non-crystalline silicon calcium phosphorus oxide (Ca/(Si+Ca+P) = 0.11, P/(Si+Ca+P) = 0.05) by ML-r²SCAN with HSE06's shift (remark: a learned potential made the glass; this method failed a lab check) -> predicted Tauc gap 7.20 eV